Values estimated by a neural network for known or invented materials (not first-principles results)

## TlAl2As3 in Cc, no. 9, temperature: 300
ML-r²SCAN results
mean lattice thermal conductivity with one isotope of each element at 300 K by the Boltzmann equation in r2SCAN: 9 W/(m K)

## Mg2BeTe3 in Imm2, no. 44, temperature: 300
ML-r2SCAN+rVV10 results
mean lattice thermal conductivity with one isotope of each element at 300 K by the Boltzmann equation in r2SCAN: 15 W/(m K)

## ZnB4Sb4S in R3m, no. 160
ML-r²SCAN results
mean lattice thermal conductivity with one isotope of each element at 300 K by the Boltzmann equation in r2SCAN: 42 W/(m K)

## Ba4La2Al2Ge3Se17 in Ama2, no. 40, temperature: 300 K
ML-r2SCAN+rVV10 results
isotopically pure lattice thermal conductivity: 0.6 W/(m K)

## Mg2W3O8 in Cm, no. 8, temperature: 300 K
ML-r2SCAN+U results
isotopically pure lattice thermal conductivity: 16 W/(m K)

## Y2ZnSe4 in Cmcm, no. 63, temperature: 300 K
ML-r2SCAN+rVV10 results
isotopically pure lattice thermal conductivity: 2.9 W/(m K)

## CaAg2SiS4 in I222, no. 23
ML-r2SCAN+rVV10 results
mean lattice thermal conductivity with one isotope of each element at 300 K by the Boltzmann equation in r2SCAN: 0.7 W/(m K)

## ZnSiP2 in I-42d, temperature: 300
ML-r²SCAN results
mean lattice thermal conductivity with one isotope of each element at 300 K by the Boltzmann equation in r2SCAN: 31 W/(m K)

## Sr2GeZrO6 in P2_1/c, no. 14, temperature: 300 K
ML-r2SCAN+U results
isotopically pure lattice thermal conductivity: 4 W/(m K)

## RuTaO4 in C2/c, no. 15
ML-r²SCAN results
mean lattice thermal conductivity with one isotope of each element at 300 K by the Boltzmann equation in r2SCAN: 12 W/(m K)

## Na3LiRuO5 in P-1, no. 2, temperature: 300 K
ML-r²SCAN results
isotopically pure lattice thermal conductivity: 2.5 W/(m K)

## LiTa2O4N in C2/m, no. 12, temperature: 300 K
ML-r²SCAN results
isotopically pure lattice thermal conductivity: 7 W/(m K)

## La2Cr6Cu11Ir3O23 in P-1, at 300 K
ML-r²SCAN results
isotopically pure lattice thermal conductivity: 9 W/(m K)

## Cs2Mg3SnN4 in Cm, no. 8
ML-r²SCAN results
mean lattice thermal conductivity with one isotope of each element at 300 K by the Boltzmann equation in r2SCAN: 5 W/(m K)

## Ra3Ga2P4 in Pnnm, no. 58, temperature: 300 K
ML-r²SCAN results
isotopically pure lattice thermal conductivity: 1.5 W/(m K)

## SrIrF6 in R-3, at 300 K
ML-r2SCAN+U results
isotopically pure lattice thermal conductivity: 1.3 W/(m K)

## Sc6MnNi2O15 in Cmcm, at 300 K
ML-r2SCAN+U results
isotopically pure lattice thermal conductivity: 9 W/(m K)

## HfSi2O6 in C2/c, no. 15
ML-r²SCAN results
mean lattice thermal conductivity with one isotope of each element at 300 K by the Boltzmann equation in r2SCAN: 10 W/(m K)

## Cs5V2Se6 in P1, temperature: 300
ML-r²SCAN results
mean lattice thermal conductivity with one isotope of each element at 300 K by the Boltzmann equation in r2SCAN: 0.29 W/(m K)

## Fr3RbTe2 in P-4m2, no. 115, temperature: 300 K
ML-r2SCAN+rVV10 results
isotopically pure lattice thermal conductivity: 0.6 W/(m K)

## LiAgIn2Se4 in I-4
ML-r²SCAN results
mean lattice thermal conductivity with one isotope of each element at 300 K by the Boltzmann equation in r2SCAN: 2.0 W/(m K)

## Ba4Cu4S10IBr in C2/m, no. 12, temperature: 300 K
ML-r²SCAN results
isotopically pure lattice thermal conductivity: 0.7 W/(m K)

## CuFeSbO6 in C2/c, no. 15, temperature: 300 K
ML-r2SCAN+U results
isotopically pure lattice thermal conductivity: 8 W/(m K)

## NiY2Se4 in Fd-3m, no. 227, temperature: 300 K
ML-r²SCAN results
isotopically pure lattice thermal conductivity: 4 W/(m K)

## Lu2ZnSe4 in Fd-3m, no. 227, temperature: 300 K
ML-r2SCAN+rVV10 results
isotopically pure lattice thermal conductivity: 5 W/(m K)

## KBaBiHgO6 in I-4m2
ML-r²SCAN results
mean lattice thermal conductivity with one isotope of each element at 300 K by the Boltzmann equation in r2SCAN: 1.6 W/(m K)

## Sr3Zn5I16 in C2, no. 5, temperature: 300
ML-r2SCAN+rVV10 results
mean lattice thermal conductivity with one isotope of each element at 300 K by the Boltzmann equation in r2SCAN: 0.24 W/(m K)

## AgSc2AsTe2 in I-4m2, no. 119, temperature: 300 K
ML-r2SCAN+rVV10 results
isotopically pure lattice thermal conductivity: 1.7 W/(m K)

## La4S4Se3 in Amm2, no. 38, temperature: 300 K
ML-r²SCAN results
isotopically pure lattice thermal conductivity: 2.7 W/(m K)

## Ga9B3Te12I4 in P1, no. 1, temperature: 300 K
ML-r2SCAN+rVV10 results
isotopically pure lattice thermal conductivity: 1.4 W/(m K)

## Ba4Zn3Cd3Se10 in P-1, no. 2
ML-r²SCAN results
mean lattice thermal conductivity with one isotope of each element at 300 K by the Boltzmann equation in r2SCAN: 0.7 W/(m K)

## K3Rb3Cr4Cl18 in C2, no. 5, temperature: 300 K
ML-r2SCAN+U+rVV10 results
isotopically pure lattice thermal conductivity: 0.5 W/(m K)